Properties predicted by machine learning for real and hypothetical materials (not first-principles results):

Calculations on K3TaSe4 (Pc, monoclinic) (at 300 K) with ML-r2SCAN+rVV10 yield an isochoric volumetric heat capacity of 1.22 MJ/(m³ K).

Calculations on Pr5Ga6Bi7P4 (Cmmm, orthorhombic) with ML-r2SCAN+rVV10 yield a visible transmittance T_vis at a film thickness of 10 nm of 20.9 %.

Calculations on monoclinic Pb2O3 (10-1)/rhombohedral InSe (0001) with ML-r2SCAN+rVV10 yield a minimum interfacial distance of 2.99 Å.

Calculations on Y2Zn2Ti (Cmmm, orthorhombic) with ML-r2SCAN yield an interband part of Im ε(ω) at a photon energy of 3 eV of 10.3.

With ML-r2SCAN, we obtain for ordered Cs0.5Rb0.5PoHO3 (P1, triclinic) a max. e31,f (clamped film) of 0.292 C/m2.

With ML-r2SCAN+rVV10 shifted to the HSE06 gap, we obtain for C5H12BrNO (P21/m) a direct absorption edge (α = 10 μm⁻¹) of 6.94 eV.

With ML-r2SCAN, we obtain for In3Sn3RuSi2AsO8 (R3) a maximum piezoelectric energy-harvesting figure of merit (FOM) of 2.75 GPa.

With ML-r2SCAN, we obtain for Y2RhIr4Ge4 (Fmmm, orthorhombic) a transverse sound velocity of 2.55 km s⁻¹.

With ML-r2SCAN, we obtain for Bi2W3SeO11 (Pnma) (at 300 K) a lattice component of thermal diffusivity of 0.67 mm²/s.

With ML-r2SCAN, we obtain for Ca4P4Pt7Rh (R-3m) a reflectance (λ = 633 nm) of 52.3 %.

With ML-r2SCAN + spin-orbit coupling, we obtain for Mn2H10ZnCl4N2 (P21/c, monoclinic) a r2SCAN band gap with spin-orbit coupling of 3.55 eV.

Calculations on EuCoTeO6 (P312, trigonal) with ML-r2SCAN+U yield an elastic tensor component C11 of 286 GPa.